Surrogate-model predictions

[ML-predicted r2SCAN+rVV10] WC(11-20) grown on V2C(010): work of separation = 6.04 J/m²
[ML-predicted r2SCAN+rVV10] hexagonal NbN(10-10) grown on cubic CdSe(100) (remark: this method failed a lab check: work of separation): work of separation = 0.47 J/m²
[ML-predicted r2SCAN+rVV10] TiIr3(100) grown on MgAl2O4(100) (remark: this method failed a lab check: work of separation): work of separation = 3.11 J/m²
[ML-predicted r2SCAN+rVV10] Ag(110) grown on ScS(100): work of separation = 1.08 J/m²
[ML-predicted r2SCAN+rVV10] Ca(111) grown on RbF(100) (remark: this method failed a lab check: work of separation): work of separation = 0.3 J/m²
[ML-predicted r2SCAN+rVV10] SrF2(111) grown on Th2N2Te(101): work of separation = 0.54 J/m²
[ML-predicted r2SCAN+rVV10] I-4 Ni3P(101) on Im-3m V(110): work of separation = 4.74 J/m²
[ML-predicted r2SCAN+rVV10] P4/mmm TiAl(001) on P4/mmm FePt(100): work of separation = 5.54 J/m²
[ML-predicted r2SCAN+rVV10] CuGaS2(101) grown on NiBr2(0001): work of separation = 0.25 J/m²
[ML-predicted r2SCAN+rVV10] F-43m GaAs(110) on I-42d CuGaSe2(103): work of separation = 0.65 J/m²
[ML-predicted r2SCAN+rVV10] CuS(0001) grown on SnS(100) (remark: this method failed a lab check: work of separation): work of separation = 0.78 J/m²
[ML-predicted r2SCAN+rVV10] CrB(010) grown on TmIn3(100): work of separation = 3.53 J/m²
[ML-predicted r2SCAN+rVV10] TaB(010) grown on Cu15Si4(110): work of separation = 4.49 J/m²
[ML-predicted r2SCAN+rVV10] Os(10-11) grown on tetragonal MoO2(001): work of separation = 3.17 J/m²
[ML-predicted r2SCAN+rVV10] AlPO4(10-10) grown on orthorhombic BiVO4(010): work of separation = 0.91 J/m²
[ML-predicted r2SCAN+rVV10] Fm-3m Pt(110) on Pm-3m Fe4N(110): work of separation = 6.47 J/m²
[ML-predicted r2SCAN+rVV10] Sr2Ru3O10(10-1) grown on NaCl(110) (remark: this method failed a lab check: work of separation): work of separation = 0.7 J/m²
[ML-predicted r2SCAN+rVV10] P63/mmc Nb2GaC(0001) on F-43m GaAs(111)A (remark: this method failed a lab check: work of separation): work of separation = 3.06 J/m²
[ML-predicted r2SCAN+rVV10] ThP(100) grown on Y3Ge5(010): work of separation = 1.22 J/m²
[ML-predicted r2SCAN+rVV10] Ta4N5(001) grown on LiI(100) (remark: this method failed a lab check: work of separation): work of separation = 0.62 J/m²
[ML-predicted r2SCAN+rVV10] MgBr2(0001) grown on BeTe(111)B: work of separation = 0.19 J/m²
[ML-predicted r2SCAN+rVV10] Cu2ZnSnS4(100) grown on In2S3(001): work of separation = 0.31 J/m²
[ML-predicted r2SCAN+rVV10] C2/m TiO(20-1) on P-3m1 Sc2C(0001): work of separation = 1.98 J/m²
[ML-predicted r2SCAN+rVV10] Fm-3m Al(100) on I41/a BaWO4(101) (remark: this method failed a lab check: work of separation): work of separation = 0.53 J/m²
[ML-predicted r2SCAN+rVV10] Pnma IrSi(010) on Im-3m V(110): work of separation = 4.99 J/m²
[ML-predicted r2SCAN+rVV10] CoAl(100) grown on CdP2(010) (remark: this method failed a lab check: work of separation): work of separation = 3.37 J/m²
[ML-predicted r2SCAN+rVV10] YNi2(100) grown on MoB(001): work of separation = 4.07 J/m²
[ML-predicted r2SCAN+rVV10] P63/mmc TaS2(0001) on P63/mmc BaNiO3(10-10) (remark: this method failed a lab check: work of separation): work of separation = 0.48 J/m²
[ML-predicted r2SCAN+rVV10] ZrC(110) (rock salt structure) with an Al(001) overlayer (remark: this method has passed no lab check, and failed one on pairs that react): work of separation = 4.06 J/m²
[ML-predicted r2SCAN+rVV10] Cu6Sn5(110) grown on Al(111): work of separation = 1.8 J/m²
[ML-predicted r2SCAN+rVV10] LuRh2(111) grown on PdCu3(110): work of separation = 3.64 J/m²
[ML-predicted r2SCAN+rVV10] BaAg5(0001) grown on PbS(100) (remark: this method failed a lab check: work of separation): work of separation = 1.05 J/m²